Machine-learning estimates, not calculations

Pm-3m PrMg(111) on R-3m Sr3V2O8(0001); ML-predicted r2SCAN+rVV10 (remark: this method failed a lab check: work of separation); separation work: 1.58 J/m2
P42/mnm ZnSb2O6(101) on R-3c FeBO3(10-11); ML-predicted r2SCAN+rVV10; separation work: 1.62 J/m2
CsCl-type ErMg(111)/tetragonal magnesium fluoride (101) stack; ML-predicted r2SCAN+rVV10 (remark: this method failed a lab check: work of separation); separation work: 1.18 J/m2
cotunnite-type barium hydride (011)/rhombohedral RbLuO$_2$(0001) stack; ML-predicted r2SCAN+rVV10; separation work: 0.21 J/m2
L12 ThRh$_3$(100)/trigonal SrZn$_2$As$_2$(10$\bar{1}$1) stack; ML-predicted r2SCAN+rVV10 (remark: this method failed a lab check: work of separation); separation work: 3.03 J/m2
tetragonal yttrium tetraboride (110)/hexagonal Ti$_2$InN(0001) stack; ML-predicted r2SCAN+rVV10; separation work: 4.5 J/m2
cubic boron phosphide (111)B/rhombohedral scandium chloride (0001) stack; ML-predicted r2SCAN+rVV10; separation work: 0.22 J/m2
rock-salt niobium nitride (100)/tetragonal tantalum phosphide (101) stack; ML-predicted r2SCAN+rVV10; separation work: 2.56 J/m2
hexagonal YCu$_5$(10$\bar{1}$0)/cubic YPt$_3$(100) stack; ML-predicted r2SCAN+rVV10; separation work: 4.38 J/m2
I4/mmm In(101) on F-43m GaAs(110); ML-predicted r2SCAN+rVV10 (remark: this method failed a lab check: work of separation); separation work: 0.73 J/m2
tetragonal silver gallium selenide (101)/monoclinic ditellurium pentoxide (001) stack; ML-predicted r2SCAN+rVV10; separation work: 0.87 J/m2
hexagonal close-packed lutetium(10$\bar{1}$1)/hexagonal hafnium diboride (10$\bar{1}$1) stack; ML-predicted r2SCAN+rVV10; separation work: 3.34 J/m2
R-3m RbSmSe2(10-14) on F-43m GaSb(110); ML-predicted r2SCAN+rVV10; separation work: 0.39 J/m2
cubic scandium arsenide (100)/oP$_{10}$-CrB$_4$(101) stack; ML-predicted r2SCAN+rVV10; separation work: 2.14 J/m2
R3m MoS2(0001) on I41/a SrMoO4(101); ML-predicted r2SCAN+rVV10; separation work: 0.33 J/m2
C2/m BaBiO3(10-1) on P-4m2 InGaAs2(001) [zincblende (100)]; ML-predicted r2SCAN+rVV10; separation work: 1.33 J/m2
Amm2 KNbO3(010) on P63mc PbI2(0001) [4H polytype]; ML-predicted r2SCAN+rVV10; separation work: 0.28 J/m2
monoclinic Sr$_2$Ru$_3$O$_{10}$(100)/cubic Co$_2$MnSi(110) stack; ML-predicted r2SCAN+rVV10; separation work: 2.16 J/m2
tetragonal Mn$_2$Au(001)/monoclinic Ni$_5$Ge$_3$(100) stack; ML-predicted r2SCAN+rVV10; separation work: 3.59 J/m2
P63/mmc Tm(10-10) on P42/mnm MoO2(100); ML-predicted r2SCAN+rVV10; separation work: 4.22 J/m2
NiAl(110) on TaN-ended TaN(0001) (ε-TaN structure); ML-predicted r2SCAN+rVV10 (remark: this method has passed no lab check, and failed one on pairs that react); ideal work of separation (W$_{sep}$): 2.24 J/m2
I4/mmm In(101) on Fmmm Rb2P3(111); ML-predicted r2SCAN+rVV10 (remark: this method failed a lab check: work of separation); separation work: 0.49 J/m2
P-3m1 Mg3Sb2(0001) on F-43m InSb(111)A; ML-predicted r2SCAN+rVV10; separation work: 0.89 J/m2
cubic Laves phase YRh$_2$(111)/trigonal IrGe$_4$(0001) stack; ML-predicted r2SCAN+rVV10; separation work: 3.6 J/m2
cubic Ba$_3$SnO(111)/hexagonal cobalt(0001) stack; ML-predicted r2SCAN+rVV10; separation work: 2.29 J/m2
P-3m1 HfTe2(0001) on Fm-3m Pt(110); ML-predicted r2SCAN+rVV10; separation work: 1.57 J/m2
Nowotny–Juza lithium zinc nitride (110)/trigonal tin diselenide (0001) stack; ML-predicted r2SCAN+rVV10; separation work: 0.64 J/m2
Fm-3m Pb(110) on Ima2 Sr2In2O5(100); ML-predicted r2SCAN+rVV10 (remark: this method failed a lab check: work of separation); separation work: 2 J/m2
rhombohedral nickel(II) sulfide (02$\bar{2}$1)/hexagonal NbAu$_2$(10$\bar{1}$1) stack; ML-predicted r2SCAN+rVV10; separation work: 2.3 J/m2
P2/c Lu2WO6(101) on R-3c AlF3(01-12); ML-predicted r2SCAN+rVV10; separation work: 1.39 J/m2
P63/mmc NbSe2(0001) on Pm-3m MgAu(111); ML-predicted r2SCAN+rVV10; separation work: 1.37 J/m2
rhombohedral perovskite LaCuO$_3$(11$\bar{2}$0)/413 MAX phase AlTi$_4$N$_3$(0001) stack; ML-predicted r2SCAN+rVV10; separation work: 7.27 J/m2